# Surrogate-model predictions for materials that may not exist

The (101) surface of Dy5W2 (C2/c) was studied in ML-r2SCAN, where its workfunction equals 3.06 eV.

Within ML-r2SCAN, paired B-on-Si and Si-on-B antisites in rhombohedral B13Si2 (R-3m) (charge: 0) is found to have a formation energy of a pair of neighbouring anti-site defects of 1.21 eV.

the TlSiTe3 homobilayer was studied in ML-r²SCAN+rVV10 (remark: this method failed a lab check), where its interfacial work of separation equals 0.307 J m⁻².

Within ML-r²SCAN+rVV10, a film of MgAg(100) on Ba3Nb2O8(01-12) (remark: this method failed a lab check) is found to have a separation work of 0.84 J m⁻².

crystalline VWN2 on amorphous Al2O3 with 4.5 O/nm² between them was studied in ML-r2SCAN (remark: a learned potential made the glass; this method failed a lab check), where its eWF equals 5.23 eV.

Within ML-r²SCAN+rVV10, trigonal HfZrTlGaSe4 (P-31m) is found to have a bulk modulus K of 42.1 GPa.

Within ML-r2SCAN, orthorhombic Lu2AlF9 (Pnma) is found to have a bulk modulus K of 93 GPa.

Within ML-r²SCAN+rVV10, amorphous Ge24In12S64 (remark: a learned potential made the glass) is found to have a mass density (ρ) of 3.28 g/cm³.

Within ML-r2SCAN, Ga and Mn on each other's sites in Ga4MnO8 (C2/m) (charge: 0) is found to have a formation energy of a pair of neighbouring anti-site defects of 0.52 eV.

the interface of β-AlGa0.75In0.25O3 with β-Al0.5In0.25Ga1.25O3 on a (010) β-Ga2O3 substrate was studied in an ML model of a dielectric-dependent hybrid+SOC (remark: this method failed a lab check), where its CBM of β-Al0.5In0.25Ga1.25O3 relative to β-AlIn0.25Ga0.75O3 equals -0.40 eV.

CuHgHfTe3 (C2/m) was studied in ML-r²SCAN+rVV10, where its enthalpy of formation equals -0.48 eV per atom.

amorphous Si81Ge14Na5 oxide was studied in ML-r2SCAN (remark: a learned potential made the glass), where its zero-frequency dielectric constant equals 4.33.

YAmAtSeIO (R3m) was studied in ML-r²SCAN+rVV10, where its G-modulus equals 15.1 GPa.

hexagonal Ta5Mn2Co2Sn3 (P6_3/mcm) was studied in ML-r2SCAN, where its enthalpy of formation equals -0.04 eV per atom.

the interface of In0.0625Al0.75Ga0.1875Sb with In0.9375Al0.0625P0.6875Sb0.3125 on a (001) GaAs0.0625Sb0.9375 substrate was studied in ML-HSE06+SOC (remark: this method failed a lab check), where its CBM of In0.9375Al0.0625P0.6875Sb0.3125 relative to In0.0625Al0.75Ga0.1875Sb equals -0.89 eV.

orthorhombic HfBe2Cd3Se7S (Pnma) was studied in ML-r²SCAN+rVV10, where its average LTC at 300 K excluding isotope scattering, from r2SCAN Boltzmann transport calculations equals 1.23 W/(m·K).

Within an ML model of a learned potential, amorphous Si0.91Sc0.09O1.422N0.355 is found to have a mass density (ρ) of 2.51 g/cm³.

the InSe(0001) (P6_3/mmc)/rhombohedral GeTe(11-20) heterointerface was studied in ML-r²SCAN+rVV10 with HSE06 band edges, where its VBM of InSe relative to GeTe equals -0.90 eV.

The (111) surface of Pt3Si2 (Cmcm) was studied in ML-r2SCAN, where its workfunction equals 4.96 eV.

Within ML-r²SCAN+rVV10, the (10-10) surface of NbZn2 (P63/mmc) is found to have a specific surface energy of 2.35 J m⁻².

Within ML-r2SCAN, monoclinic Y3Al4Ge2 (C2/m) is found to have an enthalpy of formation of -0.66 eV per atom.

Within ML-r²SCAN+rVV10 with HSE06 band edges, the ZnP2(001)/CoCr2O4(110) heterointerface, lattice match 2 is found to have a VBM of ZnP2 relative to CoCr2O4 of 1.08 eV.

Within ML-r²SCAN+rVV10, amorphous 74Al2O3–26Sc2O3 (mol%) (remark: a learned potential made the glass) is found to have a per-atom formation energy of -3.38 eV per atom.

Within ML-r²SCAN+U, monoclinic Mo2VO5(111) surface (Pc) is found to have a specific surface energy of 1.47 J m⁻².

Within ML-r2SCAN, the (20-3) surface of Co9Ni10Rh (C2/m) is found to have a workfunction of 4.95 eV.

The (100) surface of LaGaBr6 (P4122) was studied in ML-r2SCAN, where its specific surface energy equals 0.06 J m⁻².

amorphous As24Zr32Te44 was studied in ML-r²SCAN+rVV10 (remark: a learned potential made the glass), where its per-atom formation energy equals -0.57 eV per atom.

Sr21LaAl14Si15C6 (R3m) was studied in ML-r2SCAN, where its bulk modulus K equals 55 GPa.

monolayer GeSe on VN(100) was studied in ML-r²SCAN+rVV10 with HSE06 band edges (remark: this method failed a lab check), where its Φ_Bn equals 0.42 eV.

Within ML-r2SCAN, paired Co-on-Mo and Mo-on-Co antisites in hexagonal MoCo7 (P-6m2) (charge: 0) is found to have a formation energy of a pair of neighbouring anti-site defects of -0.40 eV.

Within ML-r2SCAN, amorphous Co91Ta9 (remark: a learned potential made the glass) is found to have a per-atom formation energy of 0.08 eV per atom.

Within ML-r²SCAN+rVV10, Pb(001) on a ZnTiO3(0001) substrate (remark: this method failed a lab check) is found to have an ideal work of separation (W_sep) of 0.61 J m⁻².